Estimates, from a fitted model

# ML-estimated band gap energy [eV]; ML-estimated Debye temperature [K]; ML-estimated bulk modulus B [GPa]; ML-estimated atomic volume Ω [Å^3]
LaB(NbO4)2 4.01, 431, 130, 12.40
CsB2.8Fe0.2O5 3.43, 349, 41, 13.81
V0.92InP0.08O4 3.29, 410, 100, 13.38
indium aluminum sulfide InAlS3 2.85, 265, 37, 22.9
Cd4TeS7 2.15, 226, 49, 23.1
RbAg2AsS4 2.43, 199, 36, 24.7
I6K4Sn 2.92, 120, 11, 42.5
BaGa2SiO6 5.17, 465, 110, 12.96
Mg2Ga3Tl3S8 2.79, 213, 34, 23.7
cesium niobium oxide Cs3Nb5O14 3.51, 343, 77, 16.28
Co0.18Cu0.82Fe2O4 1.63, 492, 170, 10.49
Ga2Si1.8Fe0.2Pb2O9 3.42, 355, 80, 13.55
FeSnLaO4 1.70, 398, 120, 13.53
ErKGeSe4 2.20, 180, 25, 28.2
Ge0.2P0.8 1.06, 352, 40, 19.30
potassium gold sulfide KAuS4 (P21/m, #11) 1.95, 176, 20, 25.0